# Estimates from a network trained on simulations for known or invented materials

With ML-r²SCAN+U, we obtain for Ba₂NpTiO₆ (Fm3̄m) an effective mass of holes of 5.4 m_e.
With ML-r²SCAN+rVV10 with HSE06 band edges, we obtain for Au(001) on top of CaCO₃(101̄4) an n-type SBH of 4.36 eV.